Machine-learning estimates, not calculations

1. monoclinic HfO2 (space group P2_1/c, No. 14), nitrogen at an interstitial site next to a substitutional nitrogen impurity at the oxygen site: estimated HSE06 pairing energy for N_O⁻ + N_i⁺ -> (N_O-N_i)⁰ (positive = bound) 1.54 eV
2. 4H-SiC (space group P6_3mc, No. 186), substitutional tin impurity at the silicon site next to a substitutional beryllium impurity at the silicon site: ML-estimated HSE06 pairing energy for Be_Si⁻ + Sn_Si⁰ -> (Be_Si-Sn_Si)⁻ (positive = bound) 0.13 eV
3. wurtzite GaN (space group P6_3mc, No. 186), substitutional tin impurity at the gallium site next to a substitutional phosphorus impurity at the nitrogen site: surrogate HSE06 pairing energy for n-type limit, EF = Ec (positive = bound) -0.06 eV
4. α-Al2O3 (space group R-3c, No. 167), chromium at an interstitial site next to a substitutional gallium impurity at the aluminum site: ML-estimated HSE06 pairing energy for Ga_Al⁰ + Cr_i⁰ -> (Ga_Al-Cr_i)⁰ (positive = bound) 0.35 eV